Crystal, Space group, Case, Functional, Remark, Trap level E_t − E_v (0/-) [eV]
Nb2MoO8, P1, Nb-site W, ML-r2SCAN with HSE06 band edges, further charges may be stable, 3.37